Within ML-r2SCAN, W4Sn2CN (space group R3, no. 146) is found to have a cohesive energy per atom with spin-orbit coupling (SOC) of 5.96 eV/atom.
Ag3CuGe4 (space group I4/mmm, no. 139) was studied in ML-r2SCAN, where its cohesive energy per atom with spin-orbit coupling (SOC) equals 3.19 eV/atom.